Machine-learning estimates, not calculations

| Crystal | Method | Remark | Work of separation [J/m²] |
|---|---|---|---|
| fcc Cu (110)/rhombohedral KLaO$_{2}$ (0001) junction | surrogate r²SCAN+rVV10 | this method failed a lab check: work of separation | 0.49 |
| cubic ScF$_{3}$ (110)/monoclinic Ba$_{3}$As$_{14}$ (010) junction | surrogate r²SCAN+rVV10 | - | 0.72 |
| Fm-3m Ni(110) on I-42m Cu2HgGeS4(103) | surrogate r²SCAN+rVV10 | this method failed a lab check: work of separation | 2.69 |
| Fm-3m RbI(100) on R-3m Sb2Te3(0001) | surrogate r²SCAN+rVV10 | - | 0.21 |